A fitted model's guesses for materials that may not exist (not first-principles results).

crystal  space group  functional  shear modulus [GPa]
Zr₃Be₂As₄  C2/m  ML-r²SCAN  71
K₃Rb₆HoSc₂F₁₈  Cm  ML-r²SCAN  14
Li₈Ca  I4/mmm  ML-GGA-PBEsol  5
Sr7Ta8O24  P4/mmm  ML-r²SCAN  101
Sc3VC4  I4/mmm  ML-r²SCAN  136
Pt₃Ga₂Bi  Cmcm  ML-GGA-PBEsol  42
Hf₄Ni₄GaSi₂Sb  I-42m  ML-r²SCAN  92
Nb₃WMo₄  P4/mmm  ML-r²SCAN  96